{"compound": "β-BaCu4S3(010)/tetragonal ZnGa2Te4(100)", "method": "ML-r²SCAN+rVV10 with HSE06 band edges", "hole barrier from BaCu4S3 into ZnGa2Te4 [eV]": 0.7}